Machine-learning estimates, not calculations

Within surrogate r²SCAN+rVV10, Nb2C(100) (Pnma) on a RuSb2(010) (Pnnm) substrate (remark: this method failed a lab check: work of separation) is found to have a work of separation of 2.37 J/m².
Within surrogate r²SCAN+rVV10, B(11-20) (R-3m) on a MgI2(0001) (P-3m1) substrate is found to have a work of separation of 0.19 J/m².
Within surrogate r²SCAN+rVV10, ScPd3(100) (Pm-3m) on a MoO2(010) (P21/c) substrate is found to have a work of separation of 2.38 J/m².
LiPd(0001) (P-6m2) on a Dy(10-10) (P63/mmc) substrate was studied in surrogate r²SCAN+rVV10, where its work of separation equals 3.07 J/m².
Li(110) (Im-3m) on a CoSi(110) (P213) substrate was studied in surrogate r²SCAN+rVV10, where its work of separation equals 2.28 J/m².
Within surrogate r²SCAN+rVV10, Zr(10-11) (P63/mmc) on an Ag3Sn(001) (Pmmn) substrate is found to have a work of separation of 2.88 J/m².
ZrS(001) (P4/nmm) on a Sb(01-15) (R-3m) substrate was studied in surrogate r²SCAN+rVV10, where its work of separation equals 0.58 J/m².
Ta2B(001) (I4/mcm) on a PtSn(10-10) (P63/mmc) substrate was studied in surrogate r²SCAN+rVV10, where its work of separation equals 3.09 J/m².
Ti8C5(01-12) (R-3m) on a TaN(11-20) (P-62m) substrate was studied in surrogate r²SCAN+rVV10, where its work of separation equals 2.96 J/m².
Within surrogate r²SCAN+rVV10, TiAl3(001) (I4/mmm) on an YSi2(001) (I41/amd) substrate is found to have a work of separation of 3.83 J/m².
Within surrogate r²SCAN+rVV10, MoSi2(110) (I4/mmm) on a PdTe2(0001) (P-3m1) substrate is found to have a work of separation of 1.45 J/m².
Within surrogate r²SCAN+rVV10, Ti(0001) (P63/mmc) on a MnO2(101) (P42/mnm) substrate (remark: this method failed a lab check: work of separation) is found to have a work of separation of 6.98 J/m².